Surrogate-model predictions

compound  symmetry  system  method  remark  result
α-Al2O3  -  empty O lattice site paired with one Ni atom in an interstitial position at nearest-neighbour distance  ML-predicted HSE06  shallow levels aren't counted  transition level above valence band (-1/-2) 7.38 eV
Si-I  -  extra Cu atom between lattice sites and the Te-on-Si substitution on neighbouring sites  surrogate HSE06  -  neutral complex dissociation energy 0.61 eV
polar orthorhombic HfO2  -  1NN complex of one N atom in an interstitial position with the N-on-O substitution  ML-HSE06  shallow levels aren't counted  transition level below conduction band (+1/0) 3.61 eV
4H-SiC  P63mc  Pd_Si-Sc_Si pair  estimated HSE06  -  fixed-charge binding energy for Pd_Si(0) + Sc_Si(0) → Pd_Si–Sc_Si(0) 0.47 eV
wurtzite AlN  P63mc  C on Al's site next to Re on Al's site  ML-HSE06  -  fixed-charge binding energy (q = -4) 1.05 eV
cubic BN  -  complex of the C-on-N substitution and a single Li interstitial at nearest-neighbour separation  ML-predicted HSE06  -  binding energy (positive if they attract) (between neutral defects) 5.95 eV
β-Ga2O3  C2/m  single C atom replacing O next to the C-on-Ga substitution  ML-estimated HSE06  -  charge-neutral pair binding energy 3.08 eV
zinc-blende CdTe  F-43m  nearest-neighbor pair of a vacancy on the Te site and an O atom occupying a Te site  ML-HSE06  -  complex binding energy with E_F at the valence band's top 0.24 eV
GeO2  P3121  migration of interstitial manganese, α-quartz, charge +3  surrogate HSE06  -  migration barrier 0.39 eV
MgO  Fm-3m  Na on Mg's site next to interstitial Fe  surrogate HSE06  -  complex binding energy with E_F at mid-gap 0.65 eV
α-quartz SiO2  -  Se(O) diffusing via V(O) in the 0 charge state  ML-predicted r2SCAN  -  activation energy for migration 4.98 eV
bixbyite In2O3  -  single Fe interstitial as a nearest neighbour of the B-on-In substitution  estimated HSE06  -  charge-neutral pair binding energy 0.93 eV
cubic Sc2O3  -  substitutional As on the Sc sublattice next to N at an O site  ML-predicted HSE06  shallow levels aren't counted  ε(+6/+5) above the valence band maximum 0.57 eV
BeO  -  Zr_Be + V_Be complex carrying total charge -2, wurtzite  estimated r2SCAN  -  hopping barrier for long-range diffusion 2.44 eV
AlAs  -  substitutional S on the As sublattice diffusing with a As vacancy in charge state -1, zinc-blende  estimated r2SCAN  -  diffusion barrier 2.65 eV
zinc-blende GaAs  F-43m  nearest-neighbour pair of Ta occupying one Ga site and the Cu_Ga substitutional defect  surrogate HSE06  -  binding energy with the Fermi level at mid-gap 1.1 eV
B4 OZn  -  defect pair of a La substitutional on Zn and an interstitial vanadium atom  ML-HSE06  shallow levels aren't counted  (+/2+) double donor level above the valence band 2.39 eV
monoclinic ZrO2  -  first-neighbour pair formed by K occupying one Zr site and Ge substituting for Zr  ML-predicted HSE06  shallow levels aren't counted  transition level for -1/-3 relative to the VBM 2.02 eV
zinc-blende SiGe  -  substitutional C on the Si site paired with Ga on the Si sublattice at nearest-neighbour distance, an ordered alloy  ML-HSE06  -  binding energy (positive if they attract) (between neutral defects) 0.09 eV
β-Si3N4  -  B_Si-Lu_Si complex  ML-predicted HSE06  -  binding energy associated with B_Si(0) + Lu_Si(+1) → B_Si–Lu_Si(+1) 1.29 eV
wurtzite GaN  P63mc  vacancy on the Ga sublattice as a nearest neighbour of Ta on the Ga sublattice  ML-HSE06  shallow levels aren't counted  0/-1 ionization level above the VBM 1.52 eV
rhombohedral perovskite LaAlO3  -  empty La lattice site and a single Ti atom replacing La on neighbouring sites  ML-predicted HSE06  shallow levels aren't counted  transition level for +1/0 relative to the VBM 0.37 eV
TiO2  P42/mnm  yttrium hopping via vacancies, rutile, on Ti's site, paired with a vacancy of Ti, charge -5  estimated HSE06  -  migration energy 2.01 eV
germanium  -  interstitial Cu atom immediately neighbouring an extra Li atom between lattice sites  ML-estimated HSE06  -  defect-pair binding energy for Cu_i(+1) + Li_i(+1) → Cu_i–Li_i(+2) -0.13 eV